Machine-learning estimates for known or invented materials

Au2Pb on AlAs(001) | ML-r2SCAN with HSE06 band edges (remark: this method failed a lab check) | Ec − EF at the interface: 1.1 eV
AuAl2 (111) contact to SnS2 monolayer | ML-r2SCAN+rVV10 with HSE06 band edges (remark: this method failed a lab check) | Ec − EF at the interface: 0.4 eV